Neural-network predictions for materials that may not exist (not simulated directly)

When calcium dioxide (CaO2) (space group Cmcm) is calculated with ML-r²SCAN, the effective mass of holes is 1.65 m_0.
We ran ML-r²SCAN+U on Mg2Mn(AsO4)2 (space group P21/c) and found that its effective mass of holes is 24.2 m_0.
We ran ML-r²SCAN on CaCo6Ag2Se6 (space group Cmc21) and found that its effective mass of holes is 2.65 m_0.
We ran ML-r²SCAN+rVV10 on Li2SnGeBr6 (space group R3) and found that its effective mass of holes is 1.39 m_0.
We ran ML-r²SCAN+rVV10 on CaAl2Ge2As2 (space group R-3m) and found that its effective mass of holes is 0.229 m_0.
We ran ML-r²SCAN+rVV10 on KInThCl6 (space group P-62c) and found that its effective mass of holes is 3.4 m_0.
When K3RbAg2Sb2 (space group Cmcm) is calculated with ML-r²SCAN+rVV10, the effective mass of holes is 2.43 m_0.
When RbKWS4 (space group P21/m) is calculated with ML-r²SCAN+rVV10, the effective mass of holes is 1.47 m_0.
We ran ML-r²SCAN on SrSbO3 (space group P21/c) and found that its effective mass of holes is 0.92 m_0.
When CdIn2O4 (space group Pnma) is calculated with ML-r²SCAN, the effective mass of holes is 3.03 m_0.
We ran ML-r²SCAN on Cs3RbTh2Cu4S8 (space group P-1) and found that its effective mass of holes is 2.53 m_0.
When Ag3RhF6 (space group P21/c) is calculated with ML-r²SCAN, the effective mass of holes is 8.5 m_0.